Properties predicted by machine learning for materials that may not exist (not first-principles results):

According to ML-r2SCAN, ScTiCu4Ga2 (#123) has a Drude plasma frequency of 4.16 eV.
According to ML-r2SCAN, CaNiSn2 (#11) has a Drude plasma frequency of 4.40 eV.
At the ML-r2SCAN level, CoInSn3 (#12) shows a Drude plasma frequency of 3.66 eV.
According to ML-r2SCAN, Fe4Al13 (#12) has a Drude plasma frequency of 1.74 eV.
At the ML-r2SCAN level, Nb2Mg3V (#65) shows a Drude plasma frequency of 2.85 eV.
According to ML-r2SCAN, Zr6HfSn2 (P-62m) has a Drude plasma frequency of 2.57 eV.
At the ML-r2SCAN level, PtAu3Ga2 (#36) shows a Drude plasma frequency of 4.63 eV.
At the ML-r2SCAN level, Mn6Al11InPt8 (#12) shows a Drude plasma frequency of 3.44 eV.
At the ML-r2SCAN level, Zr2Sn8Ga (#123) shows a Drude plasma frequency of 4.83 eV.
At the ML-r2SCAN level, HfZr3Cr4N8 (#164) shows a Drude plasma frequency of 2.83 eV.
According to ML-r2SCAN, Fe3Mn3Si2 (Pmmm) has a Drude plasma frequency of 3.03 eV.
According to ML-r2SCAN, from the Fermi surface, LiMg3N4 (#221) has a mean free-carrier plasma frequency ωpl of 4.34 eV.
At the ML-r2SCAN level, MgScZn5Cu7 (#28) shows a Drude plasma frequency of 5.92 eV.
According to ML-r2SCAN, ZrScSi2Ru63Pt (P3m1) has a Drude plasma frequency of 4.51 eV.
According to ML-r2SCAN, V2BPt9 (#166) has a Drude plasma frequency of 3.39 eV.
According to ML-r2SCAN, LiY3S4 (#221) has a Drude plasma frequency of 4.98 eV.
According to ML-r2SCAN, Tb3Zn4In2 (C2/m) has a Drude plasma frequency of 3.84 eV.
According to ML-r2SCAN, In2Mo9O11 (#167) has a Drude plasma frequency of 1.41 eV.
According to ML-r2SCAN, Pd5PbSi (P4/mmm) has a Drude plasma frequency of 3.50 eV.
According to ML-r2SCAN, Ti5Pb3W10O30 (#160) has a Drude plasma frequency of 0.58 eV.
At the ML-r2SCAN level, Sr2Zn4Sn2Ir (#139) shows a Drude plasma frequency of 3.83 eV.
According to ML-r2SCAN, MgCu4As3 (#123) has a Drude plasma frequency of 4.50 eV.
At the ML-r2SCAN level, Zn5In2Cu5Pd10N3 (#123) shows a Drude plasma frequency of 3.58 eV.
According to ML-r2SCAN, ErRu2P2 (#35) has a Drude plasma frequency of 3.25 eV.
According to ML-r2SCAN, InMgAg2Ta2 (P-3m1) has a Drude plasma frequency of 4.47 eV.
According to ML-r2SCAN, Nb6NiCu (I4/mmm) has a Drude plasma frequency of 4.23 eV.
According to ML-r2SCAN, Hf6Nb3In6Ru3C2O19 (#1) has a Drude plasma frequency of 1.72 eV.
At the ML-r2SCAN level, FeRh6Pd (#148) shows a Drude plasma frequency of 4.15 eV.
According to ML-r2SCAN, Y2Mg4Si9Ag3 (#51) has a Drude plasma frequency of 3.05 eV.
At the ML-r2SCAN level, Mn4Ir7Ge6 (Im-3m) shows a Drude plasma frequency of 2.49 eV.
At the ML-r2SCAN+rVV10 level, Co2NbMoS6 (C2) shows a Drude plasma frequency of 0.57 eV.
According to ML-r2SCAN, Zr4GaSn (P4/mcc) has a Drude plasma frequency of 3.33 eV.